Neural-network predictions (not first-principles results).

CsSnSe3 (P-1, no. 2), Sb_Se center by ML-HSE06 (remark: further charges may be stable) -> acceptor ionization energy (0/−1) 1.49 eV
Si24TeSe47 (P1, no. 1) by ML-r2SCAN -> modulus of rigidity (G) 8.6 GPa
YPtSb(110)/PtO2(100), coincidence cell 2 by ML-r2SCAN+rVV10 (remark: this method failed a lab check) -> interfacial work of separation 3.07 J/m²
non-crystalline Hf0.57Si0.25Mg0.18OxNy (N/(N+O) = 0.5) by ML-r2SCAN+rVV10 (remark: a learned potential made the glass) -> per-atom formation energy -2.41 eV atom⁻¹
non-crystalline Ta2O5/Al2O3-doped TeO2 (15.2 mol% Ta2O5 and 1.8 mol% Al2O3) by ML-r2SCAN (remark: a learned potential made the glass) -> ΔE_form -1.87 eV atom⁻¹
C12H9CoO4 (C2/c, no. 15) by ML-r2SCAN+rVV10 -> predicted VBM–CBM gap 2.35 eV
non-crystalline Si0.91Ba0.09OxNy (N/(N+O) = 0.18) by an ML model of a learned potential -> ρ 2.71 g cm⁻³
monolayer SnS2 on Pd(111) by ML-r2SCAN+rVV10 with HSE06 band edges (remark: this method failed a lab check) -> φBn 0.38 eV
FeTaO4 (Pnc2, no. 30) by ML-r2SCAN -> ε(0) 35.2
amorphous Ga54Ge4Se42 by ML-r2SCAN with HSE06's shift (remark: a learned potential made the glass; this method failed a lab check) -> predicted optical band gap (Tauc) 1.18 eV
Y2Co5Ni5 (Pmmm), Co and Ni on each other's sites, charge: 0 by ML-r2SCAN -> defect formation energy E_form of a closely spaced antisite pair -0.02 eV
non-crystalline W0.86Zr0.14OxNy (N/(N+O) = 0.6) by ML-r2SCAN+rVV10 (remark: a learned potential made the glass) -> per-atom formation energy -1.39 eV atom⁻¹
Ga0.375In0.625As/InP0.8125As0.1875 interface, strained to In0.375Al0.625As (001) by ML-HSE06 with spin–orbit coupling (remark: this method failed a lab check) -> band offset VBM(In0.625Ga0.375As) − VBM(InAs0.1875P0.8125) 0.35 eV
Ag3PdF8 (C222, no. 21) by ML-HSE06 -> predicted VBM–CBM gap 0.00 eV
Dy3CuGeSe7 (P6_3, no. 173), Cr_Cu center by ML-DD-RSH-CAM (remark: further charges may be stable; 4f levels left out) -> donor level (+1/0) above Ev 1.89 eV
K8ThW6O24 (P-1, no. 2) by ML-r2SCAN -> predicted VBM–CBM gap 4.51 eV
(20-25)-oriented Ca2B2Rh5C2 surface (R-3m, no. 166) by ML-r2SCAN -> vacuum work function 3.59 eV
(01-13)-oriented TiHTe surface (P-3m1, no. 164) by ML-r2SCAN+rVV10 -> vacuum work function 4.44 eV
a-Fe77Lu16P7 by ML-r2SCAN (remark: a learned potential made the glass; the modulus is about 15% above a fully relaxed glass's) -> elastic modulus (E) 112 GPa
a-Ag63As37 by ML-r2SCAN (remark: a learned potential made the glass) -> static k value 22.9
InSe (P6_3/mmc, no. 194), H_i center by an ML model of the study of a defect (r2SCAN+rVV10, against HSE06's band edges) (remark: further charges may be stable) -> defect formation energy for a midgap Fermi level, minimized over the allowed atomic chemical potentials 1.68 eV
AgSbO3/Ag0.5Na0.5TaO3 interface, strained to AgTaO3 (001) by an ML model of a dielectric-dependent hybrid with spin–orbit coupling (remark: this method failed a lab check) -> band offset CBM(Na0.5Ag0.5TaO3) − CBM(AgSbO3) 2.34 eV
TaAs(001) contact to hexagonal CdSe(11-20) by ML-r2SCAN+rVV10 with HSE06 band edges (remark: this method failed a lab check) -> φBn -0.21 eV
La3Mg4Sn4 (C2/m, no. 12) by ML-r2SCAN -> ρ(300 K) 70 micro-ohm cm
(30-1)-oriented ScLu3S6 surface (P2_1/m, no. 11) by ML-r2SCAN -> surface energy per unit area 0.68 J/m²
Nd2ZnCdP2O2 (P-1, no. 2) by ML-HSE06+D3 (remark: 4f levels left out) -> predicted VBM–CBM gap 1.91 eV
LaYO3/PbGeS3 interface, strained to LaScO3 (001) by an ML model of a dielectric-dependent hybrid with spin–orbit coupling (remark: this method failed a lab check) -> band offset CBM(PbGeS3) − CBM(LaYO3) -3.70 eV
Rh3Mg2Al (P-3m1, no. 164) by ML-r2SCAN -> formation energy -0.76 eV atom⁻¹
ZnV2O6 (C2/m), F on O's site by ML-r2SCAN with HSE06 band edges (remark: further charges may be stable) -> donor level (+1/0) above Ev 2.31 eV
SrIn2Sn (P2_1/m, no. 11) by ML-r2SCAN -> bare plasma frequency ωpl 3.25 eV
CsCa2GeO4F (I4/mcm) by ML-r2SCAN -> ε(0) 10.5
Ti2NbBC2O (P-3m1) by ML-r2SCAN -> formation energy -1.34 eV atom⁻¹